Estimates, from a fitted model

# ML-estimated bandgap [eV]
Cr0.5Ga0.5GeTe3 | 0.40
Ba1.764H2.4531IF0.0759 | 3.17
La4Fe2O9 | 2.86
Gd0.45Bi2.55ClO4 | 2.39
YSbO4 (P2/c) | 4.37
Ce1.6In0.4O3 | 2.55
monoclinic Bi0.92Sb0.08PO4 (P21/c) | 3.80
RbAl3CdO6 | 4.75